## CuAs4N3Br in Pbcm
ML-r2SCAN+rVV10 results
me*: 1.40 mₑ